{"formula": "MgInAlSiS6", "sg": "P31", "case": "S vacancy", "xc": "ML-DD-RSH-CAM", "remark": "further charges may be stable", "(+/0) level relative to the valence band maximum [eV]": 1.84}
{"formula": "Ni2PtSi", "sg": "Fm-3m, cubic", "case": "one silicon and one platinum atom with their lattice sites swapped, charge: 0", "xc": "ML-r²SCAN", "formation energy of a pair of neighbouring anti-site defects [eV]": 1.19}
{"formula": "FeOBr in bilayer form", "xc": "ML-r2SCAN+rVV10", "remark": "this method failed a lab check", "work of adhesion [J/m^2]": 0.232}
{"formula": "Ca3Zn2Ge4", "sg": "C2/m, monoclinic", "xc": "ML-r²SCAN", "Drude plasma energy ħΩ_p [eV]": 2.43}